Surrogate-model predictions

{"formula": "rock-salt InTe (111)/cubic V3Ge (111)", "xc": "surrogate r2SCAN+rVV10", "work of separation [J/m²]": 2.58}
{"formula": "tetragonal Sn (101)/bcc Cs (110)", "xc": "surrogate r2SCAN+rVV10", "work of separation [J/m²]": 0.79}
{"formula": "monoclinic NbAs2 (20-1)/1T-PdTe2 (0001)", "xc": "surrogate r2SCAN+rVV10", "work of separation [J/m²]": 0.96}
{"formula": "cubic Co2MnGa (110)/rhombohedral MoS2 (0001)", "xc": "surrogate r2SCAN+rVV10", "remark": "this method failed a lab check: work of separation", "work of separation [J/m²]": 0.96}
{"formula": "Ca(111) on HfO2(111) (baddeleyite structure)", "xc": "surrogate r2SCAN+rVV10", "remark": "this method failed a lab check: a work of adhesion's change between two substrates", "work of separation [J/m²]": 1.28}
{"formula": "P-3m1 Sb2Te(0001) on Im-3m Mo(100)", "xc": "surrogate r2SCAN+rVV10", "work of separation [J/m²]": 3.04}
{"formula": "tetragonal Ti4O5 (101)/rhombohedral Ba2NF (0001)", "xc": "surrogate r2SCAN+rVV10", "remark": "this method failed a lab check: work of separation", "work of separation [J/m²]": 1.49}
{"formula": "TaN (10-10) (P-62m)/orthorhombic FeP2 (010)", "xc": "surrogate r2SCAN+rVV10", "remark": "this method failed a lab check: work of separation", "work of separation [J/m²]": 2.81}
{"formula": "cubic SrS (100)/cubic ZrO2 (111)", "xc": "surrogate r2SCAN+rVV10", "work of separation [J/m²]": 0.61}
{"formula": "tetragonal AlInAs2 (100) [zincblende (110)]/tetragonal LaCuOSe (102)", "xc": "surrogate r2SCAN+rVV10", "work of separation [J/m²]": 0.98}
{"formula": "β-W (100)/tetragonal Nb4O5 (100)", "xc": "surrogate r2SCAN+rVV10", "work of separation [J/m²]": 4.75}
{"formula": "trigonal Ta2C (01-11)/orthorhombic perovskite SrRuO3 (100)", "xc": "surrogate r2SCAN+rVV10", "work of separation [J/m²]": 3.71}
{"formula": "cubic Cu3Au (110)/C15 NdMg2 (111)", "xc": "surrogate r2SCAN+rVV10", "work of separation [J/m²]": 2.7}
{"formula": "trigonal V6C5 (0001)/hexagonal Nb5N6 (0001)", "xc": "surrogate r2SCAN+rVV10", "work of separation [J/m²]": 2.85}
{"formula": "cubic LaPt2 (111)/cubic CoAl (100)", "xc": "surrogate r2SCAN+rVV10", "work of separation [J/m²]": 4.13}
{"formula": "orthorhombic ScGe (010)/cubic K2O (111)", "xc": "surrogate r2SCAN+rVV10", "remark": "this method failed a lab check: work of separation", "work of separation [J/m²]": 0.64}
{"formula": "I41md TaP(101) on P63/mmc Hf(0001)", "xc": "surrogate r2SCAN+rVV10", "work of separation [J/m²]": 4.2}
{"formula": "tetragonal V8N (100)/tetragonal Mo3B2 (100)", "xc": "surrogate r2SCAN+rVV10", "work of separation [J/m²]": 5.73}
{"formula": "cubic BaNbO3 (100)/cubic ZrRh3 (111)", "xc": "surrogate r2SCAN+rVV10", "work of separation [J/m²]": 2.74}
{"formula": "cubic LaTe (100)/fcc Pt (111)", "xc": "surrogate r2SCAN+rVV10", "work of separation [J/m²]": 3.05}
{"formula": "Sr (001) on lithium metasilicate-type Li2SiO3 (100)", "xc": "surrogate r2SCAN+rVV10", "remark": "this method failed a lab check: a work of adhesion's change between two substrates", "work of separation [J/m²]": 0.34}
{"formula": "Pmn21 AgCd2GaS4(100) on I41/amd ThSiO4(100)", "xc": "surrogate r2SCAN+rVV10", "work of separation [J/m²]": 0.76}
{"formula": "β-MoTe2 (001)/orthorhombic BaZnOS (110)", "xc": "surrogate r2SCAN+rVV10", "remark": "this method failed a lab check: work of separation", "work of separation [J/m²]": 0.52}
{"formula": "cubic AlP (110)/rock-salt KH (100)", "xc": "surrogate r2SCAN+rVV10", "work of separation [J/m²]": 0.49}